Estimates from a network trained on simulations for materials that may not exist

* C12H6KN4O2S [P2_1/m, No. 11]: ML-HSE06 hybrid DFT optical dielectric constant 3.40
* LaPdIn2 [Cmcm, No. 63]: ML-r2SCAN meta-GGA estimated energy band gap 0.00 eV
* orthorhombic MoO3(100)/hexagonal MoSe2(0001) interface: ML-r2SCAN+rVV10 with HSE06 band edges valence band lineup (film measured from the substrate) -2.73 eV
* NaBaBP2 [Fmmm, No. 69], temperature: 300: ML-r2SCAN meta-GGA mean κ_lat at 300 K with no phonon–isotope scattering (r2SCAN phonon BTE) 1.19 W/m-K
* orthorhombic BaTiO3(010)/wurtzite-derived Zn2PN3(100) interface: ML-r2SCAN+rVV10 with HSE06 band edges valence band lineup (film measured from the substrate) -1.94 eV
* La2Sn3Bi3 [Pmmm, No. 47]: ML-r2SCAN+rVV10 E_f -0.58 eV per atom
* Li2AgNbS4 [P3m1], temperature: 300: ML-r2SCAN meta-GGA mean κ_lat at 300 K with no phonon–isotope scattering (r2SCAN phonon BTE) 2.08 W/m-K
* Sr3Mg8Ga4Ge5 [Imm2, No. 44]: ML-r2SCAN meta-GGA E_f -0.41 eV per atom